Within ML-DFT-r2SCAN, Ta3Cu3Bi2As4O18 (C2) is found to have a splitting of the top two valence bands of 0.046 eV.
Within ML-r2SCAN+rVV10, K4Ge(Si2S6)2 (C2/c, no. 15) is found to have a predicted dE_g/d ln V of 0.37 eV.